27.3In<sub>2</sub>O<sub>3</sub>–27.3Ga<sub>2</sub>O<sub>3</sub>–34.7ZnO–10.7Bi<sub>2</sub>O<sub>3</sub> glass (mol%) was studied in ML-r²SCAN+rVV10 (remark: a learned potential made the glass), where its Young's modulus equals 91 GPa.
Within ML-r²SCAN+rVV10, 36.8B<sub>2</sub>O<sub>3</sub>–49.6SiO<sub>2</sub>–13.5Nb<sub>2</sub>O<sub>5</sub> glass (mol%) (remark: a learned potential made the glass) is found to have a Young's modulus of 41.9 GPa.
78.3SnO<sub>2</sub>–8.7In<sub>2</sub>O<sub>3</sub>–13WO<sub>3</sub> glass (mol%) was studied in ML-r²SCAN+rVV10 (remark: a learned potential made the glass), where its Young's modulus equals 113 GPa.
Si<sub>0.76</sub>Ca<sub>0.24</sub>O<sub>0.704</sub>N<sub>0.704</sub> glass was studied in ML-r²SCAN+rVV10 (remark: a learned potential made the glass), where its Young's modulus equals 128 GPa.